CuZn(110) in contact with PbWO4(101) (scheelite type) was studied in ML-r²SCAN+rVV10 with HSE06 band edges, where its ΦBn equals 1.96 eV.
Within ML-r²SCAN, non-crystalline Zr27Te73 (at.%) (remark: a learned potential made the glass) is found to have a static relative permittivity of 23.9.